ML estimates for known or invented materials

* tetragonal Bi₂SnBa in P4/mmm, no. 123: ML-r²SCAN formation enthalpy -0.5 eV atom⁻¹
* PdGe in contact with GaP(110): ML-r²SCAN interface energy E_int 0.9 J m-2
* orthorhombic WCu₂Te₂Se₂ in Fmm2, no. 42, point defect Co_Cu, in the growth that favours it most: ML-r2SCAN with HSE06 band edges (remark: further charges may be stable) formation energy ΔEf with the Fermi level at the center of the bandgap 0.7 eV
* monoclinic Sr₃Be₄Ge₄Bi₄O₂₁ in P2₁, no. 4: ML-r²SCAN (remark: without LO-TO splitting) highest-frequency Γ mode without LO–TO splitting 952 cm^-1
* monoclinic Cu₆In₃Mg₄Hf₂ in C2/m, no. 12: ML-r²SCAN formation enthalpy -0.1 eV atom⁻¹
* hexagonal InGaO₃(0001) on a cubic C(100) substrate: ML-r2SCAN+rVV10 (remark: this method failed a lab check) interface separation energy 2.6 J m-2
* SrGe in contact with ZnTe(110): ML-r2SCAN with HSE06 band edges (remark: this method failed a lab check) Ec − EF at the interface 0.6 eV
* V₃Rh in contact with 6H-SiC(0001): ML-r²SCAN interface energy E_int 1.7 J m-2
* Sc2PdAs in Pmc21, (102) surface: ML-RPBE E_ads(C) from RPBE 2.1 eV
* tetragonal Al₇Fe₈Li in P4/mmm, no. 123, (111) face: ML-r²SCAN work function φ 4.2 eV
* tetragonal YSi₂(103) on a monoclinic YTaO₄(010) substrate: ML-r2SCAN+rVV10 (remark: this method failed a lab check) interface separation energy 0.6 J m-2
* triclinic Be₂ScNaS₄ in P1̄, no. 2: ML-r²SCAN formation enthalpy -1.5 eV atom⁻¹